Estimated by a model fitted to DFT

PtAs2(110) [Pa-3] on AlN(11-20) [P6_3mc] by ML-estimated r²SCAN+rVV10 -> work of separation 1.22 J/m²
Cu3NbSe4(110) [P-43m] on CaZrO3(001) [Pnma] by ML-estimated r²SCAN+rVV10 -> work of separation 0.88 J/m²
HfN(100) [Fm-3m] on Rh(110) [Fm-3m] by ML-estimated r²SCAN+rVV10 -> work of separation 3.74 J/m²
Ni(100) [Fm-3m] on PdF4(010) [Fdd2] by ML-estimated r²SCAN+rVV10 (remark: this method failed a lab check: work of separation) -> work of separation 3.84 J/m²